| compound | space group | case | method | remark | result |
|---|---|---|---|---|---|
| NaMn3AlGa8 | P21 | - | ML-HSE | - | net magnetization 0.008 T |
| MoRuSn | P-62m | - | ML-r²SCAN | - | RMS Fermi velocity 3.03 ×10⁵ m/s |
| Fe₂Sr₄BrClO₆ | R3 | - | ML-r2SCAN+U | - | energy separation to the next conduction band of the same spin 0.01 eV |
| Cu₃Al₄Rb₈P₆S₂ | P23 | - | ML-r2SCAN+rVV10 | - | E(VB) − E(VB−1) 0.002 eV |
| LaNiIn2Te4 | P2/m | - | ML-r2SCAN+rVV10 | - | volume 29.7 Å3/atom |
| MgMoSi2O7 | C2 | - | ML-r²SCAN | - | vibrational contribution to the free energy at 298 K 70 meV atom⁻¹ |
| MgB₄O₆F₂ | P1̄ | - | ML-r²SCAN | - | electron polaron coupling constant α 2.29 |
| MgY₆Si₂S₁₄ | P3 | - | ML-r²SCAN | - | highest figure of merit for piezoelectric energy harvesting 14.45 GPa |
| ReSeS | F-43m | at 300 K | ML-r²SCAN | - | thermal diffusivity due to phonons 9.7 mm²/s |
| Al₂Pt₉Ir | P4/mmm | - | ML-r²SCAN | - | net magnetization 0.056 T |
| Ti₅Li₃O₈ | C2 | - | ML-r²SCAN | probably metallic, and in good metals electrons carry most of the heat | κ_min 2.26 W m⁻¹ K⁻¹ |
| C₄₀H₂₆Fr₂Se₈ | Cc | - | ML-r2SCAN+rVV10 shifted to the HSE06 gap | - | direct absorption onset at α = 10 μm⁻¹ 3.18 eV |
| Ba15Y2Sc3In5 | Cmcm | - | ML-r²SCAN | - | second-order elastic constant C33 31 GPa |
| Cmcm Sr2Ta2O7(010) on I-42d CuGaSe2(101) | - | - | ML-r2SCAN+rVV10 | - | shortest distance across the interface 1.96 angstrom |
| Mn₁₄Sr₁₃O₄₂ | R3̄ | - | ML-r2SCAN+U | - | magnetic moment per atom 0.002 μB/atom |
| Ga₄AgPt₃Ba₂ | P4̄m2 | - | ML-r²SCAN | - | product of resistivity and electron mean free path along the most favourable axis 12.5 ×10⁻¹⁶ Ω m² |